# Machine-learning estimates for possibly hypothetical materials

ML-r²SCAN+rVV10 run on Br3I3La2O18 (space group P21/m, no. 11) finished: me* = 2.48 m_e
ML-r²SCAN+rVV10 run on Rb2HgSeBr6 (space group I4/mmm) finished: me* = 0.31 m_e
ML-r²SCAN+rVV10 run on Cl6InLiPa (space group P-31c, no. 163) finished: me* = 31 m_e
ML-DFT (r2SCAN) run on Cs2Ga2O7P2 (space group P21, no. 4) finished: me* = 1.17 m_e
ML-r²SCAN+U run on As2Mn2Na3O7Se4 (space group Imm2, no. 44) finished: me* = 0.83 m_e
ML-DFT (r2SCAN) run on BaGe7N10 (space group Pc, no. 7) finished: me* = 0.30 m_e
ML-r²SCAN+rVV10 run on BiI3 (space group P63/m, no. 176) finished: me* = 0.74 m_e
ML-r²SCAN+rVV10 run on CsI5MgSn (space group Cmc21, no. 36) finished: me* = 0.56 m_e
ML-DFT (r2SCAN) run on MoNaO6V (space group Cm, no. 8) finished: me* = 6.1 m_e
ML-DFT (r2SCAN) run on O24Sb4Sr8Zr3 (space group I4/mmm, no. 139) finished: me* = 0.51 m_e
ML-DFT (r2SCAN) run on GeNd2O4Te (space group Pbcm, no. 57) finished: me* = 0.90 m_e
ML-DFT (r2SCAN) run on O6TaTeTl (space group P312, no. 149) finished: me* = 0.63 m_e
ML-DFT (r2SCAN) run on AgNb3O14Tl4 (space group R-3m, no. 166) finished: me* = 0.31 m_e
ML-DFT (r2SCAN) run on CaIn2O4 (space group P4122, no. 91) finished: me* = 0.29 m_e
ML-DFT (r2SCAN) run on GaNi2O6Sb (space group R3, no. 146) finished: me* = 0.31 m_e
ML-r²SCAN+rVV10 run on Ho2Se3 (space group R-3m) finished: me* = 0.61 m_e